The numbers that follow are not calculations or measurements: all are machine-learned estimates of what the specified method would give. Some random noise has been added.

For the total binding energy (energy released on assembling the neutral cluster from isolated neutral defects) of the vacancy-centred P2Zn2V cluster in diamond cubic Si (Fd-3m), ML-predicted hybrid DFT (HSE06) yields about 7.2 eV.
Within ML-predicted hybrid DFT (HSE06), the pair binding energy for neutral pair from neutral constituents (isolated defects minus complex) for the Pd_Zr–Ru_Zr complex in monoclinic zirconia comes to 0.6 eV.
Modelling interstitial W in the interfacial region of Ru (hcp)/Si(110) (remark: an idealized interface) with ML-predicted DFT (r2SCAN), one finds that the segregation energy per atom (most stable interface position minus a position inside the semiconductor) is -2.94 eV.
Q: What is the ML-predicted r²SCAN+rVV10 separation energy per unit area (after relaxation, impurity kept on the side that minimizes the energy) for V(110)/paratellurite-type TeO2(101) with 7.0 atoms of B per square nanometre between film and substrate (remark: this method failed a lab check: a work of adhesion's change between two substrates)? A: 2.9 J/m2.
Going by ML-predicted hybrid DFT (HSE06), the binding energy (positive if they attract) (between neutral defects) for the gold–bismuth complex (Au_W–Bi_S) in tungstenite (S2W) (#194) should be 1.55 eV.
For reference, the ML-predicted DFT (r2SCAN) relaxed work of separation for the interface between CuAu(101) and TiSi2(010) (C49 type) containing Ti at an areal density of 3.2 nm^-2 (remark: not checked against measurements) is about 2.6 J/m2.
